# Estimates from a network trained on simulations for possibly hypothetical materials (not calculations)

Compound	Symmetry	Theory	Remark	Result
film of Ru3In on a-Al2O3	-	ML-DFT (r2SCAN)	a learned potential made the glass	unrelaxed W_sep 0.79 J/m²
HfTiSi2 (hafnium titanium silicide)	Cmcm	ML-DFT (PBEsol)	-	estimated electronic band gap 0.00 eV